monoclinic Pt2SiP3 (P21), (001) slab
functional: ML-r2SCAN+rVV10
surface energy: 1.52 J/m²

orthorhombic BaMgH4 (Pnma), (001) slab
functional: ML-DFT (r2SCAN)
surface energy: 0.41 J/m²

tetragonal NaCu9 (P4/nmm), (001) slab
functional: ML-DFT (r2SCAN)
surface energy: 0.35 J/m²

hexagonal Mg3Be13N11 (P63/mmc), (0001) slab
functional: ML-DFT (PBEsol)
surface energy: 1.33 J/m²

PdMo2N3 (P-6m2), (0001) surface
functional: ML-DFT (r2SCAN)
surface energy: 2.04 J/m²

cubic BaO (Fm-3m), (211) slab
functional: ML-DFT (r2SCAN)
surface energy: 0.59 J/m²

Se2In (I4/mmm), (105) surface
functional: ML-DFT (LDA)
surface energy: 0.28 J/m²

CoSi (Pmma), (110) surface
functional: ML-DFT (r2SCAN)
surface energy: 1.85 J/m²

orthorhombic TaLaCa2 (Pnma), (110) slab
functional: ML-DFT (r2SCAN)
surface energy: 0.67 J/m²

cubic LiGa6GeAs8 (F-43m), (110) slab
functional: ML-DFT (r2SCAN)
surface energy: 0.59 J/m²

orthorhombic LaZrZn2 (Pmm2), (013) slab
functional: ML-DFT (r2SCAN)
surface energy: 1.23 J/m²

triclinic HfWO4 (P-1), (010) slab
functional: ML-r2SCAN+U
surface energy: 1.55 J/m²